Estimates, from a fitted model

Columns: ML-estimated band gap energy [electron-volts]; ML-estimated enthalpy of formation [eV/atom]; ML-estimated Debye characteristic temperature [K]; ML-estimated isotropic shear modulus [GPa]
EuCu₃Er₄O₁₂, 1.7 -2.74 405 71
La₄InSb₀.₉₉Bi₀.₀₁S₉, 2.1 -1.81 263 26.6
Al₅Ge₃N, 0.9 -0.27 403 49.6
Sr2La0.2NbIn0.8O6, 3.6 -3.01 442 68
Ba₇.₆₈₆₇Zn₀.₃₂₀₃Si₂.₀₄₃Bi₇.₉₄₉Se₂₄, 1.0 -1.11 176 18.3
YSbSe₂O, 0.9 -1.73 221 27.2
BaAl1.4Ga0.6Se4, 3.5 -1.47 220 19.2
RbTbGeSe₄, 2.2 -1.30 174 13.0
DyGa(SbO₄)₂, 3.7 -2.27 480 82
BaBiSe₂.₇S₀.₃, 0.8 -1.14 180 20.4
Sr₃NaSn₂O₆, 3.0 -2.42 317 36.7
La2PFe0.99Co0.01O6, 1.8 -3.08 411 53
Y₂Zn₂GeO₇, 4.5 -2.79 471 57
La₅Cu₆.₃₃S₆.₈₅Se₀.₁₅O₄, 2.2 -1.99 314 41.3
Ti₀.₀₈Hf₀.₉₂O₂, 4.3 -3.78 474 100
AgSPO6, 4.9 -1.64 305 17.9